Machine-learning estimates, not calculations

With ML-predicted r2SCAN+rVV10, we obtain for the cubic Co2MnGe(111)/tetragonal SrMoO4(101) interface (remark: this method failed a lab check: work of separation) an interface separation energy of 0.94 J m-2.
Calculations on the monoclinic Pt3Si(10-1)/orthorhombic YSi(001) interface with ML-predicted r2SCAN+rVV10 yield an interface separation energy of 3.32 J m-2.
With ML-predicted r2SCAN+rVV10, we obtain for the trigonal AgScSe2(10-12)/monoclinic SrGa4O7(100) interface an interface separation energy of 1.26 J m-2.
Calculations on the monoclinic TaTe2(20-1)/cubic Ta3Al2C(110) interface with ML-predicted r2SCAN+rVV10 yield an interface separation energy of 1.43 J m-2.